# Properties predicted by machine learning for known or invented materials

RhSbP [P2_1/c], Te_P center | ML-HSE (remark: further charges may be stable) | transition level ε(0/-) measured from the VBM 0.69 eV
MnCuS2 [P3m1] | ML-r²SCAN | shear modulus 18.8 GPa
GaFeN2 [Pmc2_1] | ML-HSE | electronic part of the relative permittivity (εel) 7.25
CaNi5Ga7(1 2 1) surface [Imm2] | an ML model of the study of adsorption in HSE06+D4 (starting from r²SCAN's structures) | adsorption energy ΔE_O calculated with HSE06+D4 -0.63 eV